Within ML-r²SCAN, NaAu3S2 [C2/m] is found to have a predicted band gap of 1.16 eV.

the Y0.9Ca0.1O1.45/4H-SiC insulator-semiconductor interface was studied in ML-r2SCAN with hybrid band edges (remark: a learned potential made the glass; this method failed a lab check), where its electron barrier equals -0.21 eV.

Within ML-r²SCAN, non-crystalline Si0.73Sc0.27O1.356N0.339 (remark: a learned potential made the glass) is found to have a predicted gap with tail states of 3.39 eV.

Rb2Mo3O9(SO3) [P21212] was studied in ML-r²SCAN, where its bulk modulus equals 35.2 GPa.

Te on Bi's site in BiAsS4 [P-1] was studied in ML-r2SCAN+rVV10 with HSE06 band edges (remark: further charges may be stable), where its transition level above valence band (0/-1) equals 1.38 eV.

HfO2 covered by crystalline YPd, with 7 interfacial O atoms per nm² was studied in ML-r²SCAN (remark: a learned potential made the glass; this method failed a lab check), where its effective work function equals 3.73 eV.

Y6HfZr3N10 [P2/m] was studied in ML-r²SCAN, where its plasma frequency equals 5.16 eV.

amorphous SiO2/HfO2 with an oxide layer of 50% Dy and 50% Po was studied in ML-r²SCAN (remark: a learned potential made the glass; this method failed a lab check; the HfO2 is largely crystalline), where its threshold shift equals -0.721 V.

NaPt4S8 [P-62c] was studied in ML-r²SCAN (remark: without LO-TO splitting), where its top optical phonon equals 384 cm⁻¹.

Within ML-r2SCAN+rVV10, F-43m AlP(110) on Cmcm AgCuS(001) (remark: this method failed a lab check) is found to have a work of separation of 1.19 J/m².

A dilute Sn impurity in alpha-Cr was studied in ML-r²SCAN, where its heat of solution from its element equals 1.06 eV.

cubic ScPd3 (111) on top of tetragonal TiAlN2 (001) [rock salt (100)] was studied in ML-r2SCAN+rVV10 (remark: this method failed a lab check), where its work of separation equals 2.77 J/m².

amorphous SiO2/HfO2 with an oxide layer of 75% Ba and 25% Rb was studied in ML-r²SCAN (remark: a learned potential made the glass; this method failed a lab check; the HfO2 is largely crystalline), where its threshold shift equals -1.555 V.

Fe11O12 [P-1] was studied in ML-r2SCAN+U and HSE06, where its electronic permittivity equals 5.53.

FeSi7 [P4/mmm] was studied in ML-r²SCAN, where its bulk modulus equals 123 GPa.

amorphous Ti28.4Mg12.2O40.4N19 was studied in ML-r²SCAN (remark: a learned potential made the glass), where its static dielectric constant equals 27.0.

Within ML-HSE06 on a learned potential's paths, copper vacancy migration in BiCuS2 [C2/m] (ion charge: 2, path: the easiest) is found to have a migration barrier of 0.84 eV.

The P_Pd + Pd_P antisite pair in PdP2 [Pa-3] (charge: 0) was studied in ML-r²SCAN, where its energy to exchange two nearby atoms equals 3.16 eV.

Within ML-r²SCAN, the 4H-SiC (0001)/LaSi interface is found to have an interface energy of 1.82 J/m².

non-crystalline (Ga2O3)0.496(SnO2)0.374(Al2O3)0.13 was studied in ML-r2SCAN+rVV10 (remark: a learned potential made the glass), where its density equals 5.39 g/cm³.

Within ML-RPBE, a ScNiGa2(0 1 0) slab [Cmcm] is found to have an adsorption energy of S by RPBE of -2.10 eV.

amorphous N70H14Ge16 at 2.812 g/cm³ was studied in ML-r2SCAN+rVV10 (remark: a learned potential made the glass), where its formation energy equals 0.13 eV/atom.

Within ML-HSE06+SOC, the In0.25Al0.25Ga0.5As/In0.3125Ga0.6875As0.3125P0.6875 interface, (001) orientation, at the in-plane lattice constant of GaAs (remark: this method failed a lab check) is found to have an electron barrier from the first layer into the second of 0.05 eV.

Within ML-r²SCAN, a neutral nitrogen vacancy in UTi4N4 [I4/m] (N-rich) is found to have a defect formation energy of 4.06 eV.

Within ML-PBEsol, ordered HfSb0.5As0.5 [P63/mmc] is found to have a shear modulus of 66 GPa.

Within ML-r²SCAN, Cs2RbRhF6 [Fm-3m] is found to have an energy of formation of -2.65 eV per atom.

Cr(110) on Mg2SiO4(100) (olivine structure) was studied in ML-r2SCAN+rVV10 with HSE06 band edges, where its electron barrier equals 2.74 eV.

NaOsCl6 [R-3] was studied in ML-r2SCAN+rVV10, where its mean electron mass equals 6.2 electron masses.

PbAtBr2 [C2/m] was studied in ML-r2SCAN+rVV10, where its energy of formation equals -0.67 eV per atom.

Within ML-r2SCAN+rVV10, a BiAsSe3(1 0 0) slab [Pnma] is found to have an ionization potential of 5.35 eV.

Within ML-r2SCAN+rVV10 with HSE06 band edges, Pt on Cu's site in CuC2N3 [Cmcm] (remark: further charges may be stable) is found to have a transition level above valence band (+1/0) of 1.06 eV.

Within ML-r2SCAN with HSE06's shift, non-crystalline Zr25Te23Se52 (at.%) (remark: a learned potential made the glass; this method failed a lab check) is found to have a predicted Tauc gap of 1.28 eV.